Surrogate-model predictions

At the estimated r2SCAN level, the -1 state of B(i) in monoclinic HfO2 shows a diffusion barrier of 1.76 eV.

According to surrogate r2SCAN, Ni_i in the +2 charge state in 3C-SiC has a long-range migration barrier of 2.84 eV.